Estimated by a model fitted to DFT

At the ML-estimated r²SCAN+rVV10 level, Pm-3m CoAl(110) on R3c BiFeO3(11-20) (remark: this method failed a lab check: work of separation) shows a work of separation of 2.55 J/m².
At the ML-estimated r²SCAN+rVV10 level, cubic SrHg(111) on top of hexagonal V$_2$AlC(0001) shows a work of separation of 2.37 J/m².
At the ML-estimated r²SCAN+rVV10 level, orthorhombic YGe$_3$(001) on top of tetragonal Pt$_2$Si(101) shows a work of separation of 2.68 J/m².
At the ML-estimated r²SCAN+rVV10 level, orthorhombic Sr$_3$SiO(100) on top of cubic ZnAl$_2$S$_4$(110) shows a work of separation of 1.36 J/m².
According to ML-estimated r²SCAN+rVV10, cubic SrS(100) on top of tetragonal AgAlSe$_2$(101) has a work of separation of 0.59 J/m².
According to ML-estimated r²SCAN+rVV10, tetragonal CdZnTe$_2$(100) [zincblende (110)] on top of cubic ZnTe(110) has a work of separation of 0.88 J/m².
At the ML-estimated r²SCAN+rVV10 level, monoclinic ZrSe$_3$(001) on top of cubic LaN(100) shows a work of separation of 0.87 J/m².
According to ML-estimated r²SCAN+rVV10, orthorhombic SrZrO$_3$(010) on top of tetragonal BaCu$_2$O$_2$(001) has a work of separation of 2.45 J/m².
At the ML-estimated r²SCAN+rVV10 level, cubic SrO(100) on top of trigonal CaMg$_2$As$_2$(0001) shows a work of separation of 1.11 J/m².
At the ML-estimated r²SCAN+rVV10 level, NiSi$_2$(111) (fluorite structure) with a RuAl(110) overlayer (remark: this method has passed no lab check, and failed one on pairs that react) shows a work of separation of 3.55 J/m².
According to ML-estimated r²SCAN+rVV10, P63/mmc PtSn(10-10) on P-3m1 ZrTe2(0001) has a work of separation of 0.55 J/m².
According to ML-estimated r²SCAN+rVV10, P63/mmc Mo2GaC(0001) on Fm-3m PrH2(110) has a work of separation of 2.68 J/m².